According to ML-r2SCAN, the NiPb/a-HfO2 interface, interfacial oxygen 7 nm⁻² (remark: a learned potential made the glass) has a unrelaxed work of separation of 1.98 J/m².

According to ML-r2SCAN, HfTi on amorphous Al2O3 (remark: a learned potential made the glass) has a unrelaxed work of separation of 4.12 J/m².

According to ML-r2SCAN, the Pb3Ir/a-HfO2 interface (remark: a learned potential made the glass) has a unrelaxed work of separation of 0.23 J/m².

At the ML-r2SCAN level, the largely disordered TaZn/a-Al2O3 interface (remark: a learned potential made the glass) shows a unrelaxed work of separation of 2.65 J/m².

According to ML-r2SCAN, the CoZr/a-HfO2 interface, interfacial oxygen 2 nm⁻² (remark: a learned potential made the glass) has a unrelaxed work of separation of 3.61 J/m².

At the ML-r2SCAN level, the crystalline RhW/a-HfO2 interface (remark: a learned potential made the glass) shows a unrelaxed work of separation of 2.60 J/m².

At the ML-r2SCAN level, the crystalline RhRu/a-ZrO2 interface (remark: a learned potential made the glass) shows a unrelaxed work of separation of 1.57 J/m².

At the ML-r2SCAN level, the ReIr/a-Al2O3 interface (remark: a learned potential made the glass) shows a unrelaxed work of separation of 1.78 J/m².